Estimated by a model fitted to DFT

* I-42d AgInSe2(101) on R3m GeTe(11-20): ML-predicted r2SCAN+rVV10 work of separation 0.4 J/m2
* I-43d Cu15Si4(110) on Cmcm ZrTe5(021): ML-predicted r2SCAN+rVV10 work of separation 1.36 J/m2
* antifluorite Rh₂P(110) deposited on monoclinic MoO₂(100): ML-predicted r2SCAN+rVV10 work of separation 1.5 J/m2
* Cmcm DyCl3(010) on P21/c LaTaO4(100): ML-predicted r2SCAN+rVV10 work of separation 0.45 J/m2
* monoclinic Co₂Al₉(101) deposited on rhombohedral KPrO₂(0001): ML-predicted r2SCAN+rVV10 (remark: this method failed a lab check: work of separation) work of separation 0.58 J/m2
* orthorhombic Na₂S₅(011) deposited on tetragonal Sr₂TiO₄(001): ML-predicted r2SCAN+rVV10 work of separation 0.38 J/m2
* Au(001) on SrMoO4(001) (scheelite structure): ML-predicted r2SCAN+rVV10 (remark: this method failed a lab check: a work of adhesion's change between two substrates) work of separation 0.55 J/m2
* L21 Co₂FeSi(100) deposited on cubic CuCl(110): ML-predicted r2SCAN+rVV10 (remark: this method failed a lab check: work of separation) work of separation 1.46 J/m2
* CrB-type TaB(111) deposited on orthorhombic YFeO₃(001): ML-predicted r2SCAN+rVV10 (remark: this method failed a lab check: work of separation) work of separation 2.92 J/m2
* tetragonal TaO₂(100) deposited on hexagonal Sr₃GaN₃(0001): ML-predicted r2SCAN+rVV10 (remark: this method failed a lab check: work of separation) work of separation 1.24 J/m2
* hexagonal Nb₅N₆(0001) deposited on hexagonal Na₃Sb(101̄0): ML-predicted r2SCAN+rVV10 (remark: this method failed a lab check: work of separation) work of separation 1.92 J/m2
* hexagonal Tc(101̄0) deposited on α-Ta(100): ML-predicted r2SCAN+rVV10 work of separation 5.27 J/m2
* hexagonal LiPd(0001) deposited on D0a Cu₃Al(100): ML-predicted r2SCAN+rVV10 work of separation 3.18 J/m2
* orthorhombic CaTi₂O₄(001) deposited on rhombohedral Ga₂O₃(101̄1): ML-predicted r2SCAN+rVV10 (remark: this method failed a lab check: work of separation) work of separation 2.24 J/m2
* cubic AuZn(100) deposited on trigonal SiO₂(011̄1): ML-predicted r2SCAN+rVV10 (remark: this method failed a lab check: work of separation) work of separation 1.75 J/m2
* bct In(101) deposited on cubic NaBr(100): ML-predicted r2SCAN+rVV10 (remark: this method failed a lab check: work of separation) work of separation 0.26 J/m2